Output of a DFT surrogate for materials that may not exist (not calculations).

ML-r2SCAN+rVV10 with HSE06 band edges run on Sb (0001) on top of TiO2 (100) (rutile structure) finished: electron barrier = 0.34 eV
ML-r2SCAN with hybrid band edges run on amorphous Mg0.6Hf0.4O1.4 on Ge (remark: a learned potential made the glass; this method failed a lab check) finished: electron barrier = 2.75 eV